{"compound": "Cs2CuCrS4", "space_group": "C2/c", "method": "ML-r²SCAN+rVV10", "remark": "without LO-TO splitting", "highest Γ-point phonon frequency [cm⁻¹]": 488}
{"compound": "Ca(111) in contact with corundum-type Al2O3(01−12)", "method": "ML-r²SCAN+rVV10", "remark": "this method failed a lab check", "separation work [J/m2]": 1.46}
{"compound": "TlLa3O6", "space_group": "Cmc2_1", "method": "ML-DFT-r2SCAN", "direction-averaged phonon thermal conductivity of the isotopically pure crystal at 300 K from the Boltzmann transport equation with r2SCAN [W/m·K]": 2.84}
{"compound": "CaSrInO3Cl", "space_group": "P2_1", "method": "ML-DFT-HSE06", "estimated Eg [eV]": 4.11}
{"compound": "CuZn2GaSe4", "space_group": "I-42m", "system": "B_Ga", "method": "ML-r²SCAN with HSE06 band edges", "remark": "further charges may be stable", "(+1/0) CTL above the VBM [eV]": 0.01}
{"compound": "Sr2GaGeP", "space_group": "P2_1/m", "system": "N_Ge, at the defect's most favorable μ limit", "method": "ML-r²SCAN+rVV10 with HSE06 band edges", "remark": "further charges may be stable", "energy of defect formation with the Fermi level at the gap centre [eV]": 2.71}
{"compound": "Fd-3m Si(111) on P42/mnm MnF2(101)", "method": "ML-r²SCAN+rVV10 with HSE06 band edges", "valence band offset (Si relative to MnF2) [eV]": 2.46}
{"compound": "Li4Be3(PS4)3Cl", "space_group": "P-43n", "system": "300 K", "method": "ML-DFT-r2SCAN", "isotopically pure κph [W/m·K]": 4.9}
{"compound": "C8H8OS", "space_group": "P2_1/c", "method": "ML-DFT-r2SCAN", "shear elastic modulus [GPa]": 4.80}
{"compound": "Ni6IrIn6Si2", "space_group": "R3m", "method": "ML-DFT-r2SCAN", "formation enthalpy [eV/atom]": -0.26}
{"compound": "Ba2CuAuC", "space_group": "P4/mmm", "method": "ML-r²SCAN+rVV10", "plasma frequency [eV]": 3.53}
{"compound": "Cs4HfSe4", "space_group": "P-43n", "method": "ML-DFT-HSE06", "estimated Eg [eV]": 3.63}
{"compound": "film of TbZn(100) on hexagonal CdSe(11-20)", "method": "ML-r²SCAN+rVV10 with HSE06 band edges", "remark": "this method failed a lab check; 4f levels left out", "Schottky barrier to the conduction band [eV]": -0.33}
{"compound": "Na2Zn3(TeO3)4", "space_group": "C2/c", "method": "ML-DFT-r2SCAN", "shear elastic modulus [GPa]": 19.6}
{"compound": "Cd0.8125Mg0.1875Se/MgS0.125Se0.625Te0.25 on CdSe(110)", "method": "ML-HSE06 with spin–orbit coupling", "remark": "this method failed a lab check", "conduction band offset (MgS0.125Se0.625Te0.25 relative to Cd0.8125Mg0.1875Se) [eV]": 0.99}
{"compound": "Sr7Zr(BO3)6", "space_group": "R-3", "system": "Nb_Zr", "method": "ML-DFT-HSE06", "remark": "further charges may be stable", "(+1/0) CTL above the VBM [eV]": 3.15}
{"compound": "Cs2PbCl6(111)/MnTiO3(0001) heterointerface", "method": "ML-r²SCAN+rVV10 with HSE06 band edges", "valence band offset (Cs2PbCl6 relative to MnTiO3) [eV]": -1.35}
{"compound": "As2TeS2", "space_group": "P-1", "method": "ML-r²SCAN and r²SCAN+rVV10", "static dielectric constant ε0": 11.5}
{"compound": "SrHfO3/NaNbO3 interface grown on PbHfO3(001)", "method": "an ML model of a dielectric-dependent hybrid with spin–orbit coupling", "remark": "this method failed a lab check", "valence band offset (SrHfO3 relative to NaNbO3) [eV]": -0.75}
{"compound": "amorphous As37Al13Se50", "method": "an ML model of a learned potential", "dens. [g/cm³]": 4.19}
{"compound": "CrFeCo6", "space_group": "P-6m2", "method": "ML-DFT-r2SCAN", "plasma frequency [eV]": 4.23}
{"compound": "film of WSi2(110) on cubic CdS(110), lattice match 3", "method": "ML-r²SCAN+rVV10 with HSE06 band edges", "remark": "this method failed a lab check", "Schottky barrier to the conduction band [eV]": 0.10}
{"compound": "K0.5Na0.5NbO3/AgTaO3 interface grown on SrTiO3(001)", "method": "an ML model of a dielectric-dependent hybrid with spin–orbit coupling", "remark": "this method failed a lab check", "conduction band offset (AgTaO3 relative to K0.5Na0.5NbO3) [eV]": 0.74}
{"compound": "B-Zr-Mo glass (47 at.% Zr and 5 at.% Mo, balance B)", "method": "ML-DFT-r2SCAN", "remark": "a learned potential made the glass; the modulus is about 15% above a fully relaxed glass's", "modulus of elasticity in tension [GPa]": 173}